Surrogate-model predictions

| Formula | Symmetry | System | Functional | Remark | Result |
|---|---|---|---|---|---|
| low quartz (SiO2) | - | Sc-for-Si substitution neighboring a Sr-for-Si substitution | ML-predicted HSE06 hybrid DFT | shallow levels aren't counted | (-1/-2) charge transition level above the VBM 3.7 eV |
| 2H-WS2 | P6_3/mmc, #194 | Mo-for-W substitution neighboring a Zn-for-W substitution | estimated HSE06 hybrid DFT | shallow levels aren't counted | (-1/-2) charge transition level above the VBM 0.72 eV |
| sinoite (Si2N2O) | - | Cl-for-O substitution neighboring a W-for-Si substitution | ML-estimated HSE06 hybrid DFT | shallow levels aren't counted | (0/-1) charge transition level above the VBM 4.41 eV |
| GaN | - | Hf-for-Ga substitution neighboring the Cl interstitial | estimated HSE06 hybrid DFT | shallow levels aren't counted | (+2/+1) charge transition level above the VBM 1.8 eV |